# Approximate values from a learned model for materials that may not exist

ML-DFT (r2SCAN) run on LaBaO₂(001) slab in Pm finished: surface formation energy = 0.45 J m-2
ML-DFT (r2SCAN) run on GaPd₄Ge(012) slab in Pnma finished: surface formation energy = 1.36 J m-2